Note: every value here is a machine-learned estimate of the named method's result; none was calculated or measured. Some random noise has been added.

For the palladium–tin complex (Pd_{i}–Sn_{Si}) in 3C-SiC (F-43m), ML-estimated HSE06 gives the pair binding energy (isolated defects minus complex) for neutral defects as 0.2 eV.
For C on N's site next to interstitial Li in BN (F-43m), the E_bind (> 0 is attractive) for neutral pair from neutral constituents expected from ML-estimated HSE06 is 4.1 eV.
ML-estimated HSE06 | Te on O's site next to interstitial Li in wurtzite ZnO (P63mc) | E$_{b}$ for neutral pair from neutral constituents (> 0 is attractive) | -0.1 eV
Using ML-estimated HSE06, we find that the complex binding energy (neutral defects, > 0 is attractive) for a Sc interstitial neighboring a Mg dopant on a W site (Sc_i–Mg_W) in 2H-WS2 is about 2.1 eV.
With exchange and correlation described by ML-estimated HSE06, the complex binding energy (positive means attraction) for neutral pair from neutral constituents for a vacancy of Si next to Ga on Si's site in Si2N2O (Cmc21) is about 2.40 eV.
Evaluating the pairing energy (neutral defects, energy cost of separating the pair) for the Ni interstitial complexed with Fe replacing Be in bromellite (beryllium oxide) with ML-estimated HSE06 gives 2.8 eV.
Applied to a vacancy–tantalum defect pair (V_As–Ta_B) in zinc-blende boron arsenide, ML-estimated HSE06 gives the binding energy (positive if they attract) (between neutral defects) as about 4.3 eV.
